Formula; Method; Remark; Work of separation [J/m²]
TiC(100) (Fm-3m)/Au(100) (Fm-3m) stack, fit 2; ML-r2SCAN+rVV10; this method failed a lab check; 2.0
Pt3Te4(0001) (R-3m)/SrIn2P2(0001) (P6_3/mmc) stack; ML-r2SCAN+rVV10; this method failed a lab check; 1.1
AgInSe2(110) (I-42d)/GaAs(110) (F-43m) stack; ML-r2SCAN+rVV10; this method failed a lab check; 1.1
P-3m1 BaMg2P2(0001) on P6/mmm AlB2(10-11), fit 2; ML-r2SCAN+rVV10; this method failed a lab check; 1.2